Machine-learning estimates, not calculations

crystal & method & remark & W$_{sep}$ [J/m²] \\
\hline
film of YB$_6$(110) on FeSe$_2$(010) & ML-r²SCAN+rVV10 & this method failed a lab check: work of separation & 1.46 \\
Co-terminated CoSi(111)/Pd(111) interface & ML-r²SCAN+rVV10 & this method has passed no lab check, and failed one on pairs that react & 3.9 \\
film of CaZrO$_3$(001) on Si(100) & ML-r²SCAN+rVV10 & - & 1.56 \\
Ca(001) on B-ended VB2(0001) (aluminium diboride structure) & ML-r²SCAN+rVV10 & this method has passed no lab check, and failed one on pairs that react & 2.97 \\
film of ZnCl$_2$(100) on Rb$_2$PtS$_2$(011) & ML-r²SCAN+rVV10 & - & 0.75 \\
film of NdSe(100) on TiN(100) & ML-r²SCAN+rVV10 & - & 1.17 \\
film of YCuS$_2$(001) on BaMg$_2$As$_2$(0001) & ML-r²SCAN+rVV10 & - & 0.66 \\
Cmc21 Sr2Nb2O7(010) on Pnma CaZrO3(100) & ML-r²SCAN+rVV10 & - & 1.17 \\
Au(111) on SnO2(100) (rutile structure) & ML-r²SCAN+rVV10 & this method failed a lab check: a work of adhesion's change between two substrates & 0.78 \\
film of Ta$_2$N(0001) on trigonal La$_2$O$_3$(0001) & ML-r²SCAN+rVV10 & this method failed a lab check: work of separation & 2.25 \\
Ce(001) on ZrC(001) (rock salt structure) & ML-r²SCAN+rVV10 & this method has passed no lab check, and failed one on pairs that react & 2.31 \\
film of YNi$_2$(100) on AuZn(110) & ML-r²SCAN+rVV10 & - & 2.93 \\
NbSi$_2$(0001)/Na(110) interface & ML-r²SCAN+rVV10 & this method has passed no lab check, and failed one on pairs that react & 1.2 \\
P6/mmm TaB2(10-12) on I41/amd GdVO4(100) & ML-r²SCAN+rVV10 & this method failed a lab check: work of separation & 1.78 \\
film of Pt(110) on PtIn$_2$(111) & ML-r²SCAN+rVV10 & - & 3.39 \\
film of Mg(10$\bar{1}$1) on monoclinic Ga$_2$O$_3$(100) & ML-r²SCAN+rVV10 & this method failed a lab check: work of separation & 1.3 \\